Q: What does ML-r²SCAN give for La₃Se₄ on a BP(001) substrate?
A: The interface energy is 1.01 J/m².

Q: What does ML-r²SCAN give for AuAl₂ on a GaAs(110) substrate?
A: The interface energy is 0.92 J/m².

Q: What does ML-r²SCAN give for HfRh₃ on a GaSb(110) substrate?
A: The interface energy is 0.33 J/m².

Task: estimate the ML-r²SCAN result for W on a β-Ga₂O₃(100) substrate.
Answer: interface energy 1.11 J/m²

Task: estimate the ML-r²SCAN result for MgIr₂ on a 4H-SiC(0001) substrate.
Answer: interface energy 0.95 J/m²

Q: What does ML-r²SCAN give for CrSi on a Si(100) substrate, with segregated Ga?
A: The interface energy is 1.62 J/m².

Task: estimate the ML-r²SCAN result for NbRh on a ZnO(000-1) substrate.
Answer: interface energy -1.11 J/m²

Q: What does ML-r²SCAN give for ZrCu₅ on a Si(110) substrate, with segregated W?
A: The interface energy is 0.57 J/m².

Q: What does ML-r²SCAN give for Cd on a Cd₂SeTe(001) substrate?
A: The interface energy is 0.37 J/m².

Q: What does ML-r²SCAN give for Co₂Si on a Si(111) substrate, with segregated Sn?
A: The interface energy is 0.49 J/m².

Task: estimate the ML-r²SCAN result for GdSi2 on β-Ga2O3(010).
Answer: interface energy -1.22 J/m²

Task: estimate the ML-r²SCAN result for BeCu on an InP(100) substrate.
Answer: interface energy 1.07 J/m²